Estimates, from a fitted model

# ML-estimated bandgap [electron-volts]; ML-estimated static dielectric constant
Yb₃TiP₃S₁₆Mo = 1.62, 11.6
Ca₁₀.₈Mg₀.₂C₂N₁₀ = 2.26, 14.6
AgAsTe₀.₀₈Se₁.₉₂ = 1.18, 67
RbEu₀.₉₉Nd₀.₀₁GeS₄ = 1.74, 9.8
Ti₃Er₃PS₃O₁₀ = 2.14, 18.6
Ce2CN3F = 2.82, 14.8
Mg0.91Ba0.09TiO3 = 3.76, 29.3
BaEuZr₂O₅.₁S₀.₉ = 2.03, 27.5
HgSnK₂S₄ (I4̄2m, No. 121) = 2.69, 10.1
Cs₂Sn₀.₉₉₀₁Ge₀.₀₀₉₉Cl₆ = 4.62, 6.0
Zn₅Dy₁₀Na₆TeO₂₆ = 4.19, 15.0
AgNbNa₂S₄ = 2.64, 7.3
Pb₉InSr₃Br₇O₁₀ = 3.10, 21.4
In₀.₂Ga₀.₈AgSe₂ = 1.66, 10.0
CuVCs₂S₄ = 1.80, 7.7
Cu₂VK₂S₄ = 1.76, 8.7